Estimates, from a fitted model

For each compound: ML-estimated band gap [electron volts]; ML-estimated highest Γ-point phonon frequency [cm⁻¹]
molybdenum trisulfide: 1.55 551
Ca2Cu0.5Co0.5TeO6: 2.65 753
Al0.95In0.05N: 5.43 779
Cu1.6Zn1.25Sn0.98Se3.8S0.2: 1.07 280
FePbF6: 3.00 569
CaBiFO2 (space group P2_1/m): 3.54 627
Si0.97Ge0.03O2: 8.39 1181
WOBr4 (space group P21/c): 1.89 741